Machine-learning estimates, not calculations

[ML-DFT (r2SCAN)] Al2O3 (space group R-3c, #167), migration of the Cr interstitial, corundum, neutral charge state: migration barrier = 3.17 eV
[surrogate DFT (r2SCAN)] SiC (space group P63mc), I migration by the vacancy mechanism, 4H, on C's site, paired with a vacancy of C, charge +1: migration barrier = 5.23 eV
[ML-hybrid DFT (HSE06)] MoS2 (space group P63/mmc), Ru migration by the interstitial mechanism, bulk 2H, charge +2: migration barrier = 1.44 eV
[ML-predicted DFT (r2SCAN)] Ru (space group P63/mmc), Cu migration by the vacancy mechanism, hcp, on Ru's site, paired with a vacancy of Ru: migration barrier = 2.08 eV
[ML-estimated DFT (r2SCAN)] C (space group Fd-3m, #227), migration of the Zr interstitial, diamond-cubic, 1+ charge state: migration barrier = 2.48 eV
[estimated DFT (r2SCAN)] SiO2 (space group P3221, #154), migration of the C interstitial, α-quartz, 2+ charge state: migration barrier = 1.58 eV
[ML-estimated DFT (r2SCAN)] CaF2 (space group Fm-3m, #225), migration of the Sb interstitial, fluorite-type, 1+ charge state: migration barrier = 1.11 eV
[surrogate DFT (r2SCAN)] BeO (space group P63mc, #186), vacancy-assisted diffusion of substitutional Na on Be sites, wurtzite, 3- charge state: migration barrier = 2.25 eV